According to ML-r²SCAN, La2Ag6Zn (P-3m1) (remark: without LO-TO splitting) has a maximum zone-center phonon frequency (no LO-TO splitting) of 171 cm^-1.
According to ML-r2SCAN+U, Fr3K3Ba4F14 (Pm-3m) (remark: without LO-TO splitting) has a maximum zone-center phonon frequency (no LO-TO splitting) of 336 cm^-1.